These calculated values have been blurred a little, so none is exact.

The approximate DFT (r2SCAN) data give the binding energy (positive if they attract) (Ga_As(-2) + S_As(+1) → Ga_As–S_As(-1)) for a nearest-neighbor S_As–Ga_As pair in GaAs (gallium arsenide) as 0.4 eV.
Going by approximate hybrid DFT (HSE06), the binding energy (positive if they attract) (Si_Ge(0) + H_i(+1) → Si_Ge–H_i(+1)) for a nearest-neighbor H_i–Si_Ge pair in Ge (germanium) should be about -0.1 eV.
Turning to a nearest-neighbor Sc_Al–Ge_Al pair in AlN (aluminum nitride), the approximate hybrid DFT (HSE06) binding energy (positive if they attract) (Fermi level at mid-gap) amounts to about 0.14 eV.
Evaluating the binding energy (positive if they attract) (Fermi level at mid-gap) for a nearest-neighbor Zr_Hf–S_O pair in monoclinic hafnia (#14) with approximate hybrid DFT (HSE06) gives about 0.1 eV.
